Machine-learning estimates, not calculations

We ran ML-estimated r²SCAN+rVV10 on YOF(0001) (R-3m) deposited on CaHBr(001) (P4/nmm) and found that its ideal work of separation is 0.2 J/m^2.
We ran ML-estimated r²SCAN+rVV10 on InGaO3(11-20) (P63/mmc) deposited on CdSnP2(100) (I-42d) and found that its ideal work of separation is 1.1 J/m^2.
When P21/c As2Se3(010) on Fm-3m KH(100) is calculated with ML-estimated r²SCAN+rVV10, the ideal work of separation is 0.3 J/m^2.
We ran ML-estimated r²SCAN+rVV10 on ThN(111) (Fm-3m) deposited on BP(110) (F-43m) (remark: this method failed a lab check: work of separation) and found that its ideal work of separation is 3.2 J/m^2.